Surrogate-model predictions

We ran ML-r2SCAN+rVV10 on P6<sub>3</sub>/mmc Re(10-10)/P4mm BaTiO<sub>3</sub>(210) (remark: this method failed a lab check: work of separation) and found that its work of interfacial separation is 2.2 J/m^2.